Estimates from a network trained on simulations for real and hypothetical materials (not first-principles results):

When LiGaSe2 (space group P3m1, No. 156) (temperature: 300) is calculated with ML-DFT-r2SCAN, the mean lattice thermal conductivity with one isotope of each element at 300 K by the Boltzmann equation in r2SCAN is 7.7 W/(m K).

When B12H36Br2P4Tc (space group I-42m) is calculated with ML-DFT-HSE06, the mean electron mass is 12.8 electron masses.

When a LaYHf6Fe2(001) slab (space group P21/m, No. 11) is calculated with ML-BEEF-vdW, on RPBE's structures, the adsorption energy of OH by BEEF-vdW is -2.25 eV.

We ran ML-r²SCAN+rVV10 on a learned potential's paths on interstitial Te diffusion in SrGa2Te4 (space group Cccm, No. 66) (path: the easiest) and found that its migration barrier is 0.50 eV.

When Mo31P48 (space group P-31m, No. 162) is calculated with ML-DFT-r2SCAN, the energy of formation is -0.55 eV per atom.

We ran ML-HSE06 with spin–orbit coupling on the InAs0.5P0.5/InAs0.9375Sb0.0625 heterojunction, (001) orientation, at the in-plane lattice constant of InP (remark: this method failed a lab check) and found that its electron barrier from the first layer into the second is -0.24 eV.

When ordered ScMg0.8Zn0.2 (space group Fmm2, No. 42) is calculated with ML-DFT-r2SCAN, the energy of formation is -0.08 eV per atom.

We ran ML-DFT-r2SCAN on P and Ge on each other's sites in CaRu2GeP (space group I4mm) (charge: 0) and found that its energy to exchange two nearby atoms is 0.79 eV.

When Ta3MnBr4At3 (space group P3m1) is calculated with ML-r²SCAN+rVV10, the hole mass is 5.0 m_e.

We ran ML-DFT-r2SCAN on a Ti8VPbN7(110) slab (space group Cmcm, No. 63) and found that its surface energy is 1.62 J/m².

When melt-quenched amorphous Zr15Si42As22Te21 (at.%) is calculated with ML-r²SCAN with HSE06's shift (remark: a learned potential made the glass; this method failed a lab check), the estimated Tauc gap is 1.24 eV.

When Ba2AgBiO6 (space group C2/m, No. 12) is calculated with ML-r²SCAN, with HSE06's ε∞, the static permittivity is 17.1.

We ran ML-DFT-r2SCAN on CoSb on amorphous ZrO2 (remark: a learned potential made the glass) and found that its unrelaxed work of separation is 0.16 J/m².

When ordered Ga0.2In0.8Sb (space group Imm2, No. 44) is calculated with ML-GW (G0W0@HSE06), the estimated band gap is 0.42 eV.

When O on F's site in BaF2 (space group Pnma) is calculated with ML-DD-RSH-CAM (remark: further charges may be stable), the transition level above valence band (+1/0) is 3.96 eV.

When Si23CSe48 (space group C2, No. 5) is calculated with ML-DFT-r2SCAN, the estimated band gap is 1.90 eV.